- Pt(111) on TeO2(100) (paratellurite structure): ML-r2SCAN+rVV10 (remark: this method failed a lab check) work of adhesion (at most twice the metal's surface energy) 0.80 J/m²
- Ni(111) bonded to C54-type TiSi₂(001): ML-r2SCAN+rVV10 (remark: this method failed a lab check) work of adhesion (at most twice the metal's surface energy) 4.59 J/m²
- Al(111) bonded to NaTaO₃(120): ML-r2SCAN+rVV10 (remark: this method failed a lab check) work of adhesion (at most twice the metal's surface energy) 0.84 J/m²
- Ni(111) on TiSi(110) (FeB structure): ML-r2SCAN+rVV10 (remark: this method failed a lab check) work of adhesion (at most twice the metal's surface energy) 3.76 J/m²
- Cu(001) bonded to LiGaO₂(010): ML-r2SCAN+rVV10 (remark: this method failed a lab check) work of adhesion (at most twice the metal's surface energy) 1.34 J/m²
- Zn(0001) bonded to TaC(110): ML-r2SCAN+rVV10 (remark: this method failed a lab check) work of adhesion (at most twice the metal's surface energy) 1.14 J/m²
- Pd(001) bonded to C54-type TiSi₂(001): ML-r2SCAN+rVV10 (remark: this method failed a lab check) work of adhesion (at most twice the metal's surface energy) 4.32 J/m²
- Tl(0001) on YOF(0001) (rhombohedral oxyfluoride structure): ML-r2SCAN+rVV10 (remark: this method failed a lab check) work of adhesion (at most twice the metal's surface energy) 0.321 J/m²
- Ca(001) bonded to Sr-terminated SrHfO₃(101): ML-r2SCAN+rVV10 (remark: this method failed a lab check) work of adhesion (at most twice the metal's surface energy) 1.02 J/m²
- Pd(001) bonded to ZnF₂(100): ML-r2SCAN+rVV10 (remark: this method failed a lab check) work of adhesion (at most twice the metal's surface energy) 0.70 J/m²
- Ta(110) on Al2SiO5(001) (andalusite structure): ML-r2SCAN+rVV10 (remark: this method failed a lab check) work of adhesion (at most twice the metal's surface energy) 1.59 J/m²
- Ag(001) bonded to SrMoO₃(110): ML-r2SCAN+rVV10 (remark: this method failed a lab check) work of adhesion (at most twice the metal's surface energy) 1.11 J/m²